Task: estimate the ML-r²SCAN0 result for Co2SiO4 in Fd-3m (remark: without LO-TO splitting).
Answer: top optical phonon 918 cm⁻¹

Task: estimate the ML-DFT (r2SCAN) result for Li₃LaTi₄ (110) in P4/mmm, tetragonal.
Answer: surface energy 0.86 J/m²

Q: What does ML-DFT (r2SCAN) give for a neutral Sr vacancy in Sr5Ir2 in C2/c (Sr-rich)?
A: The defect formation energy is 1.64 eV.

Q: What does ML-r²SCAN+rVV10 give for amorphous Cu51Al40Hf9 oxide (remark: a learned potential made the glass)?
A: The formation energy is -2.41 eV/atom.

Q: What does ML-DFT (r2SCAN) give for SrLaS₂F (033̄2) in P321, trigonal?
A: The ionization potential is 5.23 eV.

Task: estimate the ML-r²SCAN+rVV10 result for AlSbTe glass (atomic ratio Al:Sb:Te = 18:21:61) (remark: a learned potential made the glass).
Answer: density 5.27 g/cm³

Q: What does ML-HSE06 on a learned potential's paths give for S migration by the interstitial mechanism in La3ScS6 in R-3 (charge: -2, path: the easiest)?
A: The migration barrier is 0.81 eV.

Task: estimate the ML-DFT (r2SCAN) result for AlCr on amorphous SiO2 (remark: a learned potential made the glass; this method failed a lab check).
Answer: effective work function 3.89 eV